# ML estimates for materials that may not exist

formula & space group & method & energy of the lowest-lying plasmon [eV] \\
\hline
orthorhombic intermetallic Ho2Ni2Pb & Cmmm, No. 65 & ML-DFT (r2SCAN) & 13.6 \\
hexagonal zirconium aluminum silicide Zr5AlSi3 & P6_3/mcm, No. 193 & ML-DFT (r2SCAN) & 17.5 \\
ZrIr6Pb5 & Cmmm & ML-DFT (r2SCAN) & 15.3 \\
hexagonal intermetallic Ca3Mg3Sn2Ga & P-62m, No. 189 & ML-DFT (r2SCAN) & 12.0 \\
monoclinic intermetallic Ba3Rh2Zn4 & C2/m, No. 12 & ML-DFT (r2SCAN) & 8.6 \\
hexagonal AlZr4N2C & P-6m2, No. 187 & ML-DFT (r2SCAN) & 16.0 \\
Sr2NiSi3 & Pmm2 & ML-DFT (r2SCAN) & 13.4 \\
monoclinic calcium yttrium platinum germanide CaYPtGe2 & C2/m, No. 12 & ML-DFT (r2SCAN) & 14.6 \\
cubic nickel arsenide Ni7As & Fm-3m, No. 225 & ML-DFT (r2SCAN) & 17.4 \\
tetragonal intermetallic FeRhIn4 & I4/mcm, No. 140 & ML-DFT (r2SCAN) & 12.9 \\
rhombohedral Si2NbRh3 & R-3m, No. 166 & ML-DFT (r2SCAN) & 21.2 \\
Co3Ni3Cu & R-3m & ML-DFT (r2SCAN) & 11.3 \\
tetragonal intermetallic Mg2Pd3Zn & P4/mmm, No. 123 & ML-DFT (r2SCAN) & 12.8 \\
tetragonal intermetallic LaHfCo & P4/nmm, No. 129 & ML-DFT (r2SCAN) & 13.2 \\
monoclinic tantalum tungsten boride Ta44WB90 & C2/m, No. 12 & ML-DFT (r2SCAN) & 23.7 \\
tetragonal intermetallic Pt3Zn5 & I4/mmm, No. 139 & ML-DFT (r2SCAN) & 14.0 \\
GaZrNi2 & Cccm & ML-DFT (r2SCAN) & 15.6 \\
orthorhombic intermetallic Ce2Ni2Sn & Immm, No. 71 & ML-DFT (r2SCAN) & 13.2 \\
orthorhombic intermetallic Ca3Pt3In & Cmcm, No. 63 & ML-DFT (r2SCAN) & 10.4 \\
rhombohedral yttrium tantalum cobalt arsenide Y2TaCo4As3 & R-3c, No. 167 & ML-DFT (r2SCAN) & 18.6 \\
orthorhombic yttrium germanide YGe & Cmcm, No. 63 & ML-DFT (r2SCAN) & 15.0 \\
hexagonal tungsten manganese germanide W2Mn3Ge & P6_3/mmc, No. 194 & ML-DFT (r2SCAN) & 21.7 \\
tetragonal intermetallic Ti2NbCu & P4/mmm, No. 123 & ML-DFT (r2SCAN) & 14.4 \\
Sc2TiIn3 & P4/mmm & ML-DFT (r2SCAN) & 13.3 \\
orthorhombic intermetallic SrNi2PtIn4 & Pmmm, No. 47 & ML-DFT (r2SCAN) & 12.0 \\
hexagonal intermetallic ScIrGa & P-62m, No. 189 & ML-DFT (r2SCAN) & 15.2 \\
LiSn & P2/m & ML-DFT (r2SCAN) & 12.9 \\
tetragonal Mg6Si2Sb3Mo5Rh3 & P4/mmm, No. 123 & ML-DFT (r2SCAN) & 18.8 \\
tetragonal ordered Co3In0.5Ga0.5 & P4/mmm, No. 123 & ML-DFT (r2SCAN) & 15.4 \\
tetragonal intermetallic Th2Ta3Mn4Tc & P-42m, No. 111 & ML-DFT (r2SCAN) & 16.4 \\
Sb4Ni2PtZn & R-3m & ML-DFT (r2SCAN) & 16.6 \\
orthorhombic intermetallic Dy2Rh2Au & Immm, No. 71 & ML-DFT (r2SCAN) & 11.6 \\